Rough figures, taken from calculations and perturbed at random

wurtzite AlN (space group P6₃mc), substitutional Ge impurity at the Al site complexed with the N vacancy (GeAl–VN) by approximate HSE06 → binding energy (positive if they attract) (Fermi level at mid-gap) -0.07 eV
HfZrO₄ (space group Pc), substitutional Al impurity at the Hf site complexed with a substitutional Sr impurity at the Hf site (AlHf–SrHf), chemically ordered alloy by approximate HSE06 (remark: the host may rearrange around Al_Hf–Sr_Hf(0)) → binding energy (positive if they attract) (between neutral defects) 0.99 eV
wurtzite ZnO (space group P6₃mc), substitutional Ag impurity at the Zn site complexed with an interstitial Li atom (Ag_Zn–Liᵢ) by approximate HSE06 → binding energy (positive if they attract) (Ag_Zn(0) + Li_i(+1) → Ag_Zn–Li_i(+1)) 0.31 eV
cubic GaP, substitutional Si impurity at the Ga site complexed with the P vacancy (SiGa–VP) by approximate HSE06 (remark: Si_Ga–v_P can rearrange into a lower defect; v_P can rearrange into a lower defect) → binding energy (positive if they attract) (Si_Ga(+1) + v_P(-2) → Si_Ga–v_P(-1)) 0.99 eV
β-Si₃N₄, substitutional O impurity at the N site complexed with a substitutional O impurity at the N site (ON–ON) by approximate HSE06 (remark: some electrons of O_N–O_N(-3) may be the host's own; the host may rearrange around O_N(-1)) → binding energy (positive if they attract) (O_N(-1) + O_N(-1) + e⁻ → O_N–O_N(-3)) 0.43 eV
HfO₂ (space group Pca2₁), substitutional C impurity at the O site complexed with a substitutional Ti impurity at the Hf site (CO–TiHf) by approximate HSE06 → binding energy (positive if they attract) (C_O(-2) + Ti_Hf(0) → C_O–Ti_Hf(-2)) 0.76 eV
diamond-cubic Ge (space group Fd3̄m), Al substitutional complexed with an interstitial Li atom (Al_Ge–Liᵢ) by approximate HSE06 → binding energy (positive if they attract) (Fermi level at mid-gap) 0.03 eV
alpha-Al2O3 (space group R-3c), Ge on Al's site next to Zn on Al's site by approximate HSE06 (remark: some electrons of Ge_Al–Zn_Al(-4) may be the host's own; Ge_Al–Zn_Al(-4) may not be converged; some electrons of Ge_Al(-3) may be the host's own) → binding energy (positive if they attract) (Ge_Al(-3) + Zn_Al(-1) → Ge_Al–Zn_Al(-4)) -0.99 eV
4H-SiC, substitutional Ge impurity at the Si site complexed with a substitutional P impurity at the Si site (GeSi–PSi) by approximate HSE06 → binding energy (positive if they attract) (between neutral defects) 0.43 eV
monoclinic ZrO₂ (space group P2₁/c), substitutional Ca impurity at the Zr site complexed with a substitutional Ga impurity at the Zr site (CaZr–GaZr) by approximate HSE06 (remark: the host may rearrange around Ca_Zr–Ga_Zr(0); the host may rearrange around Ca_Zr(0)) → binding energy (positive if they attract) (between neutral defects) 1.43 eV
diamond cubic Si (space group Fd-3m), Sn on Si's site next to Zn on Si's site by approximate HSE06 → binding energy (positive if they attract) (Sn_Si(0) + Zn_Si(-1) → Sn_Si–Zn_Si(-1)) 0.31 eV
rutile GeO₂, substitutional F impurity at the O site complexed with a substitutional N impurity at the O site (FO–NO) by approximate HSE06 (remark: F_O–N_O(+6) may not be converged; the host may rearrange around F_O–N_O(+6); N_O(+5) can rearrange into a lower defect; N_O(+5) may not be converged; the host may rearrange around N_O(+5)) → binding energy (positive if they attract) (F_O(+1) + N_O(+5) → F_O–N_O(+6)) -1.3 eV